ML-DFT-r2SCAN gives non-crystalline SiMgTiOxNy (Si:Mg:Ti = 71:24:5, O:N = 75:25) (remark: a learned potential made the glass) a formation energy of -2.41 eV/atom.

ML-DFT-HSE06 gives MgRb2O2 [Ibam, orthorhombic] an estimated band gap of 3.91 eV.

ML-DFT-r2SCAN predicts that the V_N (q = 0) defect in ScTa3N [Cmcm, orthorhombic] (μ_N at the N-rich limit) has a defect formation energy of 4.02 eV.

ML-DFT-r2SCAN gives a dilute Sn impurity in iridium [Fm-3m, cubic] a heat of solution from its element of 0.57 eV.

ML-DFT-HSE06 predicts that Cs8Cu16Co7WSe32 [P1] has an estimated band gap of 0.08 eV.

ML-r2SCAN+rVV10 predicts that non-crystalline In0.63Al0.19Ga0.13Zn0.05O1.475 (remark: a learned potential made the glass) has a Young's modulus of 112 GPa.

ML-r2SCAN+rVV10 gives the V_Se (q = 0) defect in C2O5Se [Aem2, orthorhombic] (μ_Se at the Se-rich limit) a defect formation energy of 2.57 eV.

ML-DFT-r2SCAN gives NbS on top of InAs(100) an interface energy of 0.29 J/m².

ML-DFT-r2SCAN predicts that a (0001)-oriented surface of Cs2FrP [P-3m1, trigonal] has an ionization potential of 1.49 eV.

ML-r2SCAN+rVV10 gives In3AgTe9Ru2Pb3 [P-3m1, trigonal] an energy of formation of -0.29 eV per atom.

ML-DFT-r2SCAN predicts that TaIr3 on top of AlN(000-1) has an interface energy of 2.66 J/m².

ML-DFT-r2SCAN gives the V_Hf (q = 0) defect in Ga4Cu4Hf3 [Immm, orthorhombic] (μ_Hf at the Hf-rich limit) a defect formation energy of 3.06 eV.

ML-DFT-HSE06 predicts that Fr3Rb2Na10B5S15 [Pmmn] has an estimated band gap of 3.74 eV.

ML-r2SCAN+rVV10 predicts that the 1L-PdSe2/PtTe2 interface has a unrelaxed work of separation of 0.31 J/m².

ML-r2SCAN+rVV10 predicts that non-crystalline In0.59Ga0.27Ge0.14O1.57 (remark: a learned potential made the glass) has a density of 6.15 g/cm³.

ML-r2SCAN+rVV10 with HSE06 band edges gives Fm-3m VH2(111) on Pnma LaBO3(101), fit 3 (remark: this method failed a lab check) an electron barrier of 3.24 eV.